Estimates for ideal, clean interfaces

| Crystal | Method | Remark | Interfacial work of separation [J/m2] |
|---|---|---|---|
| CuAu(101)/antifluorite-structured Na2O(110) | surrogate r2SCAN+rVV10 | this method failed a lab check: a work of adhesion's change between two substrates | 1.01 |
| P4/nmm AgLaOS(001) on P31c Ge3N4(10-10) | surrogate r2SCAN+rVV10 | - | 1.84 |
| antifluorite Na2Te(110) deposited on tetragonal BaTiO3(110) | surrogate r2SCAN+rVV10 | - | 0.93 |
| cubic V3Si(100) deposited on cubic ScPdSb(110) | surrogate r2SCAN+rVV10 | this method failed a lab check: work of separation | 2.58 |